Machine-learning estimates, not calculations

[ML-estimated r2SCAN] bixbyite In2O3 (Ia-3), diffusion of interstitial Cl, +3 charge state: migration barrier = 1.64 eV
[estimated HSE06] 3C-SiC (F-43m), diffusion of the Hf_C-V_C complex, +1 charge state: migration barrier = 6.11 eV
[ML-HSE06] θ-Al2O3 (C2/m), diffusion of interstitial Nb, +2 charge state: migration barrier = 1.28 eV
[ML-predicted r2SCAN] α-quartz SiO2 (P3221), diffusion of interstitial Be, neutral: migration barrier = 1.13 eV
[estimated r2SCAN] α-quartz GeO2 (P3121), diffusion of interstitial B, neutral: migration barrier = 2.02 eV
[ML-estimated HSE06] tetragonal ZrO2 (P42/nmc), diffusion of interstitial As, +5 charge state: migration barrier = 2.72 eV
[ML-predicted HSE06] rhombohedral LiTaO3 (R3c), diffusion of interstitial In, +3 charge state: migration barrier = 2.5 eV
[estimated r2SCAN] AlAs, diffusion of interstitial vanadium, +1 charge state: migration barrier = 1.29 eV